ML-r2SCAN meta-GGA gives amorphous As45Ti38C17 oxide (remark: a learned potential made the glass) a static dielectric constant of 12.
ML-r2SCAN meta-GGA gives Sn solute in hcp Co at 600 K a free energy of segregation to grain boundaries of -0.6 eV.
ML-r2SCAN meta-GGA predicts that amorphous SiO2/HfO2 with an oxide layer of Te (remark: a learned potential made the glass; this method failed a lab check; the HfO2 is largely crystalline) has a threshold shift of -0.91 V.
ML-r2SCAN meta-GGA gives amorphous Se0.51Hf0.28As0.15S0.06 (remark: a learned potential made the glass) a static dielectric constant of 17.
ML-r²SCAN+rVV10 gives cubic SrZrO3 (110)/1T'-MoTe2 (001) (remark: this method failed a lab check) a work of separation of 0.4 J/m².
ML-r²SCAN+rVV10 gives C9H9NNaO7PS (P-1) an energy of formation of -0.7 eV per atom.
ML-r2SCAN meta-GGA gives amorphous Ge19Ga23Se49S9 (remark: a learned potential made the glass) a static dielectric constant of 13.
ML-r²SCAN+rVV10 gives the (001) facet of Mg2SnBi (P4/mmm) a work function of 4.4 eV.
ML-r²SCAN+rVV10 predicts that La6Bi5Sb (C2/m) has a plasma frequency of 1.1 eV.
ML-r²SCAN with HSE06 band edges gives a Ta/β-Ga2O3 (001) Schottky contact (remark: this method failed a lab check) an electron barrier of 0.0 eV.
ML-r²SCAN+rVV10 predicts that PO2 (Pc) has a mean electron mass of 1.7 electron masses.
ML-r²SCAN+rVV10 gives Na8(O2)(OH)6 (P-1) (remark: without LO-TO splitting) a top optical phonon of 3775 cm⁻¹.
ML-r2SCAN meta-GGA gives Al7AgGe2S14 (Cm) a shear modulus of 22 GPa.
ML-r2SCAN meta-GGA gives Ni5RuPt4 (P4/mmm) an energy of formation of -0.1 eV per atom.
ML-r2SCAN meta-GGA predicts that the (210) facet of YNbPd2 (Fm-3m) has a work function of 3.4 eV.
ML-r2SCAN meta-GGA gives BaPd2InGa (P4/nmm) a shear modulus of 16 GPa.
ML-HSE06 hybrid DFT predicts that KSrCrCl6 (P-31c) has an estimated band gap of 4.3 eV.
ML-HSE06 hybrid DFT gives Gd2Cu2As3O (P21/m) an estimated band gap of 0.0 eV.
ML-r2SCAN meta-GGA gives amorphous Si0.79La0.09Mg0.07Ti0.05Ox (remark: a learned potential made the glass) a formation energy of -3.0 eV/atom.
ML-r2SCAN meta-GGA predicts that a PdSb2/diamond (111) Schottky contact has an interface energy of 3.9 J/m².
ML-r²SCAN+U gives ZrMoF8 (P2_1) (remark: without LO-TO splitting) a top optical phonon of 710 cm⁻¹.
ML-r2SCAN meta-GGA predicts that In5As2Se2 (Cmce) has an estimated band gap of 0.0 eV.
ML-r2SCAN meta-GGA predicts that ScCrAg2Ge2Se4S4 (P2) has a bulk modulus of 51 GPa.
ML-r2SCAN meta-GGA gives FrCs7KRb7Na8Sb8 (P21/m) (remark: without LO-TO splitting) a top optical phonon of 185 cm⁻¹.